Properties predicted by machine learning (not simulated directly):

Formula; Theory; Remark; Metal gate effective work function [eV]
crystalline IrC in contact with a-HfSiO4; ML-r2SCAN meta-GGA; "a learned potential made the glass; this method failed a lab check"; 4.98
TaW in contact with a-Al2O3; ML-r2SCAN meta-GGA; "a learned potential made the glass; this method failed a lab check"; 3.93
CaSb on amorphous HfO2; ML-r2SCAN meta-GGA; "a learned potential made the glass; this method failed a lab check"; 3.46
crystalline NbAlN2 in contact with a-HfO2; ML-r2SCAN meta-GGA; "a learned potential made the glass; this method failed a lab check"; 3.92
Ti3Ga in contact with a-SiO2; ML-r2SCAN meta-GGA; "a learned potential made the glass; this method failed a lab check"; 3.96
crystalline Zr3Nb in contact with a-Al2O3; ML-r2SCAN meta-GGA; "a learned potential made the glass; this method failed a lab check"; 3.67
largely disordered CaHf on amorphous HfO2; ML-r2SCAN meta-GGA; "a learned potential made the glass; this method failed a lab check"; 3.33
NbY in contact with a-Al2O3, with 2 interfacial O atoms per nm²; ML-r2SCAN meta-GGA; "a learned potential made the glass; this method failed a lab check"; 3.34